Task: estimate the ML-r2SCAN result for non-crystalline silicon scandium oxide (Sc/(Si+Sc) = 0.05) (remark: a learned potential made the glass).
Answer: formation energy E_f -2.95 eV atom⁻¹

Q: What does an ML model of a dielectric-dependent hybrid+SOC give for Ba0.5Pb0.5SnO3/BaTiO3 on SrHfO3(001) (remark: this method failed a lab check)?
A: The band offset CBM(BaTiO3) − CBM(Ba0.5Pb0.5SnO3) is 0.33 eV.

Task: estimate the ML-r2SCAN result for Fe14GeV(111) [Cmmm, no. 65].
Answer: surface energy per unit area 2.44 J m-2

Task: estimate the ML-r2SCAN result for a neutral carbon-site vacancy (VC) in C5SiTi4 [R-3m, no. 166] (C-rich).
Answer: ΔEf -0.32 eV

Q: What does ML-r2SCAN+rVV10 give for Cu15La16NbSb32 [I-42m, no. 121]?
A: The predicted energy band gap is 0.00 eV.

Q: What does ML-r2SCAN give for AuNi4 [I4/m, no. 87]?
A: The heat of formation is 0.10 eV atom⁻¹.

Q: What does ML-r2SCAN+rVV10 with HSE06 band edges give for a tellurium-for-antimony substitution (TeSb) in AgK2S4Sb [Pnn2, no. 34] (remark: further charges may be stable)?
A: The charge-state transition level (0/-1) referenced to the VBM is 1.25 eV.

Q: What does ML-r2SCAN+rVV10 give for BiK2LaSe4 [P-3m1, no. 164]?
A: The bulk modulus B is 37.8 GPa.

Q: What does ML-r2SCAN+rVV10 give for amorphous Ca53Si47 oxide (remark: a learned potential made the glass)?
A: The ρ is 2.84 g/cm³.

Q: What does ML-r2SCAN give for La in Ir at 550 K?
A: The Gibbs energy of GB segregation is -2.20 eV.

Q: What does ML-r2SCAN+rVV10 give for HfIr3 (111) [Pm-3m]/HfO2 (010) [Pbca] (remark: this method failed a lab check)?
A: The interface separation energy is 2.72 J m-2.

Task: estimate the ML-r2SCAN+rVV10 result for amorphous Zr63Al37 oxynitride with 20% N (remark: a learned potential made the glass).
Answer: ΔEf -3.07 eV atom⁻¹

Task: estimate the ML model of a dielectric-dependent hybrid+SOC result for the β-Al0.75In0.25GaO3/β-AlGaO3 heterojunction grown on β-AlIn0.25Ga0.75O3(010) (remark: this method failed a lab check).
Answer: band offset VBM(β-Al0.75In0.25GaO3) − VBM(β-AlGaO3) 0.03 eV

Task: estimate the ML-r2SCAN result for a dilute Ni impurity in zirconium [P6_3/mmc, no. 194].
Answer: solution energy referenced to the solute's elemental chemical potential 0.60 eV

Task: estimate the ML-r2SCAN+rVV10 result for a dilute Si impurity in bismuth [R-3m, no. 166].
Answer: solution energy referenced to the solute's elemental chemical potential 1.23 eV

Q: What does an ML model of a learned potential give for non-crystalline Si–As–Se (23 at.% Si, 26 at.% As and 51 at.% Se)?
A: The ρ is 3.45 g/cm³.